Machine-learning estimates, not calculations

Q: What does estimated HSE06 give for interstitial H immediately neighbouring the C-on-O substitution in HfSiO4 (I41/amd)?
A: The fixed-charge binding energy for C_O(-2) + H_i(-1) → C_O–H_i(-3) is -0.63 eV.

Q: What does surrogate HSE06 give for the Mn_In-Ni_In complex in In0.5Ga0.5As, with In and Ga in alternate (001) planes (the real alloy is mostly random)?
A: The energy gain upon Mn_In(0) + Ni_In(-1) → Mn_In–Ni_In(-1) is 0 eV.

Q: What does ML-HSE06 give for interstitial Li next to interstitial N in Si-I?
A: The pair binding energy for a Fermi level at mid-gap is 1.08 eV.

Q: What does estimated HSE06 give for the 1NN complex of the Y_In substitutional defect with the Mg_In substitutional defect in bixbyite In2O3?
A: The binding energy of the 0 complex is 0.1 eV.

Q: What does ML-HSE06 give for substitutional Ga on the La sublattice next to In on the La site in hexagonal La2O3?
A: The charge-neutral pair binding energy is 0.25 eV.

Q: What does ML-predicted HSE06 give for a complex of the Si-on-O substitution and one F atom in place of a host O atom at nearest-neighbour separation in rutile TiO2?
A: The fixed-charge binding energy (q = +7) is -0.08 eV.

Q: What does surrogate HSE06 give for the Ge_Si-P_Si pair in β-Si3N4 (P63/m)?
A: The energy lowering upon pairing, Ge_Si(0) + P_Si(+1) → Ge_Si–P_Si(+1) is 0.05 eV.

Q: What does estimated HSE06 give for Ga replacing an Y atom beside a B_Y substitution in bixbyite Y2O3?
A: The binding energy for B_Y(+1) + Ga_Y(+1) → B_Y–Ga_Y(+2) is 0.89 eV.

Q: What does ML-estimated HSE06 give for a single Nb atom replacing Hf immediately neighbouring substitutional Be on the Hf site in monoclinic HfO2?
A: The pair binding energy (Be_Hf(-2) + Nb_Hf(-1) → Be_Hf–Nb_Hf(-3)) is -0.22 eV.

Q: What does surrogate HSE06 give for chlorine at an arsenic site next to silicon replacing an arsenic atom in zinc-blende GaAs?
A: The complex binding energy for total charge +1 is 0.58 eV.

Q: What does estimated HSE06 give for the Mg_Sc-P_O complex in bixbyite Sc2O3?
A: The defect-pair binding energy for Mg_Sc(-1) + P_O(+3) → Mg_Sc–P_O(+2) is 1.82 eV.

Q: What does ML-HSE06 give for the Ga-on-Si substitution with Ca occupying one Si site as its nearest neighbour in zinc-blende SiGe (F-43m) (an ordered alloy)?
A: The binding energy (positive if they attract) (between neutral defects) is 0.26 eV.

Q: What does ML-HSE06 give for B on Ga's site next to interstitial C in wurtzite GaN (P63mc)?
A: The binding energy of the complex formed via B_Ga(0) + C_i(+1) → B_Ga–C_i(+1) is 1.89 eV.

Q: What does ML-HSE06 give for a complex of a Be substitutional and a vanadium substitutional in diamond (carbon)?
A: The binding energy (positive if they attract) (Be_C(-2) + vanadium_C(+1) → Be_C–vanadium_C(-1)) is 3.49 eV.

Q: What does ML-HSE06 give for the Sr-on-Zr substitution and a single Sr atom replacing Zr on neighbouring sites in Hf0.5Zr0.5O2 in hafnia's polar orthorhombic form, with Hf and Zr in alternate (001) planes?
A: The association energy for Sr_Zr(-2) + Sr_Zr(0) → Sr_Zr–Sr_Zr(-2) is 0.36 eV.

Q: What does ML-estimated HSE06 give for a sodium atom at an interstitial site beside a nitrogen atom at an interstitial site in α-quartz SiO2 (P3221)?
A: The charge-neutral pair binding energy is 5.21 eV.

Q: What does ML-estimated HSE06 give for the nearest-neighbour configuration of one Al atom in place of a host Sn atom and Lu substituting for Sn in rutile SnO2?
A: The defect-pair binding energy for Al_Sn(-1) + Lu_Sn(-1) → Al_Sn–Lu_Sn(-2) is -0.3 eV.

Task: estimate the estimated HSE06 result for Cu substituting for Cd paired with Sc substituting for Cd at nearest-neighbour distance in cubic CdTe.
Answer: pair binding energy (Cu_Cd(0) + Sc_Cd(+1) → Cu_Cd–Sc_Cd(+1)) 0.08 eV

Task: estimate the estimated HSE06 result for one Ag atom in place of a host W atom adjacent to Cl on the S sublattice in tungstenite (WS2) (P63/mmc).
Answer: binding energy (positive if they attract) (Ag_W(-2) + Cl_S(0) → Ag_W–Cl_S(-2)) 1.83 eV

Task: estimate the ML-predicted HSE06 result for the Co_i defect immediately neighbouring the Ba-on-B substitution in zinc-blende BAs.
Answer: binding energy for E_F pinned at the valence band's top 0.15 eV

Q: What does estimated HSE06 give for a vacancy of O next to interstitial N in monoclinic ZrO2?
A: The binding energy (attraction positive) for v_O(+2) + N_i(+2) → v_O–N_i(+4) is -0.05 eV.

Task: estimate the ML-estimated HSE06 result for an empty Al lattice site immediately neighbouring the Ni interstitial in zinc-blende AlAs.
Answer: complex binding energy for total charge 0 1.52 eV

Task: estimate the ML-estimated HSE06 result for the nearest-neighbour configuration of the Mo_Ga substitutional defect and an empty O lattice site in β-Ga2O3.
Answer: fixed-charge binding energy (q = +3) -0.64 eV

Task: estimate the ML-predicted HSE06 result for the C_O-P_O complex in fluorite CeO2.
Answer: energy gain upon C_O(+2) + P_O(-1) → C_O–P_O(+1) 2.4 eV